Approximate values from a learned model for known or invented materials (not calculations):

formula, symmetry, system, theory, remark, result
orthorhombic KRb₂F₃, No. 71, (110)-oriented surface, ML-r2SCAN, -, VBM depth below vacuum 5.88 eV
tetragonal Ba₃GeS₅, No. 140, -, ML-r²SCAN+rVV10, without LO-TO splitting, highest phonon wavenumber at q = 0 (without LO–TO splitting) 432 cm⁻¹
orthorhombic Ta₂LaNaN₃, No. 35, "neutral N-site vacancy, N-rich chemical potentials", ML-r2SCAN, -, E_f 3.62 eV
monoclinic PdNi₅Te₁₂, No. 12, (110)-oriented surface, ML-r²SCAN+rVV10, -, vacuum work function 4.89 eV
tetragonal Sn₂Cu₂U, No. 139, (112)-oriented surface, ML-RPBE, -, N adsorption energy (RPBE) -0.94 eV
AgTi/amorphous HfO₂, -, -, ML-r2SCAN, a learned potential made the glass; this method failed a lab check, effective work function of the metal on the dielectric 3.63 eV
Rb2TeS4, C2/m, -, ML-r²SCAN+rVV10, -, electron effective mass m* 0.85 mₑ
SrCa2Al, P4/mmm, (102) surface, ML-r2SCAN, -, vacuum work function 2.82 eV
Fe₀.₆₇B₀.₂₃Co₀.₁ glass, -, -, ML-r2SCAN, a learned potential made the glass; the modulus is about 15% above a fully relaxed glass's, E-modulus 185 GPa
Gd8Hg9Pb3F48, P21/c, -, ML-r2SCAN, -, electron effective mass m* 0.96 mₑ
Sc2YbIr2Ga2, I4/mmm, -, ML-r2SCAN, -, bulk modulus B 102 GPa
tetragonal MoHf₄Ge₃, No. 140, -, ML-r2SCAN, -, plasma frequency ω_p 2.41 eV
orthorhombic Pd₄Ga₂Zn₅La₇, No. 71, -, ML-r2SCAN, -, predicted band gap 0.00 eV
bcc elemental chromium, -, single aluminum impurity atom, ML-r2SCAN, -, impurity solution energy relative to its pure element -0.40 eV
Fm-3m Co2MnSi(111) on P21/m ZrS3(001), -, -, ML-r²SCAN+rVV10, this method failed a lab check, W_sep 2.46 J/m^2
bilayer WTeS4, -, -, ML-r²SCAN+rVV10, this method failed a lab check, work of separation W_sep 0.300 J/m^2